Values estimated by a neural network (not first-principles results):

[ML-r²SCAN] ScIr2 on GaN(10-10): specific interface energy γ_i = 1.0 J m-2
[ML-r2SCAN+rVV10] amorphous Si54Mg40B6 oxynitride with 37% N (remark: a learned potential made the glass): E-modulus = 133 GPa
[ML-HSE06 with spin–orbit coupling] Al0.5625Ga0.4375As/In0.25Al0.75P heterojunction, (001) orientation, at the in-plane lattice constant of GaP (remark: this method failed a lab check): CBO (second layer − the first layer) = -0.2 eV
[ML-r²SCAN] Te dissolved in Co (hcp) at 500 K: GB segregation free energy = -0.8 eV
[ML-r²SCAN] amorphous Zr66Mo19B15 (remark: a learned potential made the glass; the modulus is about 15% above a fully relaxed glass's): E-modulus = 90 GPa
[ML-r²SCAN] La2(SeO4)3 (C2/c), (20-1) surface: valence band maximum below the vacuum level = 8.0 eV
[ML-r²SCAN] MnAlVSe4 (Cm): intraband plasma frequency = 0.4 eV
[ML-r²SCAN] Ba3Co5Sc2O11 (F-43m): predicted band gap E_g = 1.0 eV
[ML-HSE] MgSn2F6 (P-1, triclinic), (011) facet, from the bulk band edges: valence band maximum below the vacuum level = 6.9 eV
[ML-r2SCAN+U] Ba2NiPtSe6 (R-3m, rhombohedral): formation energy = -1.1 eV per atom
[ML-r²SCAN] CaMg5Ta2O2N6 (Imm2, orthorhombic): total (electronic + ionic) dielectric constant = 49
[ML-DD-RSH-CAM] MgHfN2 (I41/amd), Al on Hf's site (remark: further charges may be stable): (+/0) level relative to the valence band maximum = 0.0 eV
[ML-r²SCAN] Tl2InPb2HfSe8 (C2/m, monoclinic): formation energy = -0.7 eV per atom
[ML-r2SCAN+rVV10 with HSE06 band edges] Ir(110)/1L MoSi2N4 (remark: this method failed a lab check): barrier height Φ_Bn = 0.3 eV
[ML-r2SCAN+rVV10, without spin-orbit coupling, averaged at 300 K, over all directions] Na3TlSnPb9Cl24 (Pna21): direction-averaged hole mass = 3 m_e
[ML-r2SCAN with HSE06 band edges] PtPb4/ZnO(10-10) (remark: this method failed a lab check): barrier height Φ_Bn = 0.0 eV
[ML-r²SCAN] Cu8SnGe7O8N8 (Cm, monoclinic): bulk modulus B = 95 GPa
[ML-r2SCAN with HSE06 band edges] Cs4TiSiAs4 (I222, orthorhombic), titanium vacancy, in the growth limit that most favours this defect (remark: further charges may be stable): ΔH_f (E_F = E_VBM + E_g/2) = 1.4 eV
[ML-GGA-PBEsol] Mn2CoGe (P4/mmm, tetragonal): predicted band gap E_g = 0.0 eV
[ML-r²SCAN] TaOsSb (Pnma, orthorhombic), (001) facet: γ_surf = 1.2 J m-2
[ML-r²SCAN] crystalline AgIr–a-HfSiO4 interface, interfacial oxygen 4.5 nm⁻² (remark: a learned potential made the glass): rigid work of separation = 1.5 J m-2
[ML-r²SCAN] RbNaMg2Si4O10F2 (C2/m, monoclinic): hole effective mass = 7 m_e
[ML-r2SCAN+rVV10] amorphous Nb7Si44Se49 (remark: a learned potential made the glass): formation energy E_f = -0.3 eV per atom
[an ML model of a dielectric-dependent hybrid with spin–orbit coupling] LaScO3/K0.5Na0.5Nb0.5Sb0.5O3 on AgNbO3(001) (remark: this method failed a lab check): CBO (second layer − the first layer) = -1.9 eV